Neural-network predictions for real and hypothetical materials.

Formula  Space group  System  Method  Remark  Result
LiCs<sub>2</sub>As<sub>7</sub>  R3m, no. 160  O substituting for As  ML-HSE06  further charges may be stable  transition level above valence band (+1/0) 0.60 eV
BeZrN2  P3m1  (11-20) surface  an ML model of the study of adsorption in HSE06 (starting from r²SCAN's structures)  -  adsorption energy of H by HSE06 -0.11 eV
amorphous Ta<sub>17.6</sub>Pb<sub>11.6</sub>Sc<sub>6</sub>O<sub>64.7</sub>  -  -  ML-r²SCAN  a learned potential made the glass  static dielectric constant 20.8
SnCa<sub>2</sub>Ba  Cmcm, no. 63  -  ML-HSE06 with spin-orbit coupling  -  estimated band gap 0.00 eV